- Ba5Ga6 in P63/mcm: ML-r²SCAN, quasi-harmonic to first order average linear CTE at 300 K (r2SCAN) 19.0 10⁻⁶/K
- Fm-3m SrCl2(111) on P63/m Ba4Ta2O9(10-10): ML-r²SCAN+rVV10 (remark: this method failed a lab check) ideal work of separation 0.41 J m⁻²
- Sc(0001) bonded to X2 oxyorthosilicate-structured Y$_2$SiO$_5$(001): ML-r²SCAN+rVV10 with HSE06 band edges Schottky barrier Φ$_n$ 1.84 eV
- In in I4/mmm, dilute Ti solute: ML-r2SCAN meta-GGA solution enthalpy referenced to the pure solute element 0.28 eV
- RhZn in contact with a-HfO$_2$: ML-r2SCAN meta-GGA (remark: a learned potential made the glass; this method failed a lab check) WF_eff 4.12 eV
- Im-3m Cr(110) on P-3m1 BaMg2As2(0001): ML-r²SCAN+rVV10 (remark: this method failed a lab check) ideal work of separation 1.76 J m⁻²
- a-Te$_{14.6}$Ge$_{12.7}$W$_{4.5}$O$_{68.2}$: ML-r²SCAN+rVV10 (remark: a learned potential made the glass) Young's modulus E 50.6 GPa
- Nd$_2$Co$_4$SiBRh$_4$ in P3m1, (0001)-oriented surface: ML-r2SCAN meta-GGA workfunction 3.30 eV
- CdSnAs$_2$ (cadmium tin arsenide) in I$\bar{4}$2d, (110)-oriented surface: an ML model of the study of adsorption in HSE06 (starting from r²SCAN's structures) CO adsorption energy (HSE06) -0.19 eV
- a-P$_{16.7}$Ti$_{12.4}$Ta$_{1.2}$O$_{69.7}$: ML-r²SCAN+rVV10 (remark: a learned potential made the glass) Young's modulus E 69 GPa
- Pd$_5$CuTe$_8$ in F$\bar{4}$3m, (110)-oriented surface: ML-r2SCAN meta-GGA specific surface energy 0.44 J m⁻²
- Ni$_6$NbScSr$_2$O$_{13}$ in P1: ML-r2SCAN meta-GGA estimated band-gap energy 0.24 eV
- SrTiO$_3$/SrSnO$_3$ heterojunction, (001) orientation, at the in-plane lattice constant of KNbO$_3$: an ML model of a dielectric-dependent hybrid with spin–orbit coupling (remark: this method failed a lab check) valence band discontinuity ΔE$_v$ (positive if higher in SrTiO$_3$) 1.02 eV
- Ni$_2$Cu$_2$O$_5$ in P2/c: ML-r²SCAN+U electron effective mass 1.68 mₑ
- Ca$_2$SiO$_4$(010) covered by cubic La(111): ML-r²SCAN+rVV10 with HSE06 band edges (remark: this method failed a lab check) Schottky barrier Φ$_n$ 1.02 eV
- ZrSc$_2$O$_5$ in Pnma, O-on-Zr antisite defect (O$_{Zr}$): ML-r²SCAN with HSE06 band edges (remark: further charges may be stable) E(0/−) - E$_{VBM}$ 1.71 eV
- UBi$_2$K$_2$S$_6$ in C2/m: ML-r²SCAN+rVV10 hole effective mass m$_p$* 15.4 mₑ
- amorphous Ti65B19Al16 oxide: ML-r²SCAN with HSE06's shift (remark: a learned potential made the glass; this method failed a lab check) estimated optical gap E$_{opt}$ from Tauc extrapolation 4.09 eV
- R-3m Bi(0001) on P213 RuSi(100): ML-r²SCAN+rVV10 (remark: this method failed a lab check) ideal work of separation 1.54 J m⁻²
- Pd$_2$Au$_4$Rb in I4/mcm: ML-r2SCAN meta-GGA plasma frequency ω$_p$ 4.17 eV
- P$_5$F$_3$ in P$\bar{3}$, (0001)-oriented surface: ML-r²SCAN+rVV10 specific surface energy 0.10 J m⁻²
- monolayer α-In2Se3 (octahedral In down) on Os(10-10): ML-r²SCAN+rVV10 with HSE06 band edges (remark: this method failed a lab check) Schottky barrier Φ$_n$ 0.01 eV
- Mn$_2$Sc$_6$TeP$_2$Se$_7$ in C2/m: ML-HSE06 hybrid DFT estimated band-gap energy 0.82 eV
- Si$_9$PbO$_{20}$ in C2/m, (010)-oriented surface: ML-r2SCAN meta-GGA ionization potential (IP) 7.41 eV